Surrogate-model predictions

formula & theory & interfacial work of separation [J/m^2] \\
\hline
film of cubic MgPd(110) on tetragonal Zr$_3$Si(100) & ML-r²SCAN+rVV10 & 2.6 \\
film of tetragonal CdSiAs$_2$(101) on cubic SrF$_2$(110) & ML-r²SCAN+rVV10 & 0.3 \\
Fm-3m HgPo(100) on Im-3m W(100) & ML-r²SCAN+rVV10 & 3.2 \\
P21/m HfS3(001) on P-3m1 MgCl2(0001) & ML-r²SCAN+rVV10 & 0.2 \\